formula	symmetry	case	functional	remark	result
SrY2Si3O10	#2	manganese dopant on a silicon site, in the growth regime where the defect forms most readily	ML-r2SCAN with HSE06 band edges	further charges may be stable	defect formation energy with EF halfway between the VBM and CBM 1.00 eV
palladium selenide PdSe	#135	arsenic dopant on a selenium site, in the growth regime where the defect forms most readily	ML-r2SCAN with HSE06 band edges	further charges may be stable	defect formation energy with EF halfway between the VBM and CBM 0.84 eV
cesium rubidium copper arsenide CsRbCuAs	#31	vacancy on the rubidium sublattice, in the growth regime where the defect forms most readily	ML-r2SCAN with HSE06 band edges	further charges may be stable	defect formation energy with EF halfway between the VBM and CBM 0.32 eV
mercury tin selenide HgSnSe	#160	vacancy on the tin sublattice, in the growth regime where the defect forms most readily	ML-r2SCAN+rVV10 with HSE06 band edges	further charges may be stable	defect formation energy with EF halfway between the VBM and CBM 0.55 eV
ordered CdSe0.5S0.5	#115	barium dopant on a sulfur site, in the growth regime where the defect forms most readily	ML-r2SCAN+rVV10 with HSE06 band edges	further charges may be stable	defect formation energy with EF halfway between the VBM and CBM 2.05 eV
iron silicide FeSi2	#64	manganese dopant on a silicon site, in the growth regime where the defect forms most readily	ML-r2SCAN with HSE06 band edges	further charges may be stable	defect formation energy with EF halfway between the VBM and CBM 1.79 eV
strontium gallium niobium oxide Sr2GaNbO6	#14	strontium-on-gallium antisite defect, in the growth regime where the defect forms most readily	ML-r2SCAN with HSE06 band edges	further charges may be stable	defect formation energy with EF halfway between the VBM and CBM 2.09 eV
titanium indium iron fluoride TiIn2FeF9	#146	native iron interstitial, in the growth regime where the defect forms most readily	ML-r2SCAN+rVV10 with HSE06 band edges	further charges may be stable	defect formation energy with EF halfway between the VBM and CBM 1.52 eV
MgCdSi2As4	#82	interstitial nickel atom	an ML model of the study of a defect (r2SCAN, against HSE06's band edges)	further charges may be stable	defect formation energy (DFE) with EF at the center of the band gap, under defect-favoring growth conditions 1.66 eV
Sb2O5	#9	tin dopant on an antimony site, in the growth regime where the defect forms most readily	ML-r2SCAN with HSE06 band edges	further charges may be stable	defect formation energy with EF halfway between the VBM and CBM 1.87 eV
Si	#63	interstitial zinc atom, in the growth regime where the defect forms most readily	ML-r2SCAN with HSE06 band edges	further charges may be stable	defect formation energy with EF halfway between the VBM and CBM 2.07 eV
ordered Mg0.2Cd0.8Te	#160	cadmium-on-tellurium antisite defect, in the growth regime where the defect forms most readily	ML-r2SCAN+rVV10 with HSE06 band edges	further charges may be stable	defect formation energy with EF halfway between the VBM and CBM 2.04 eV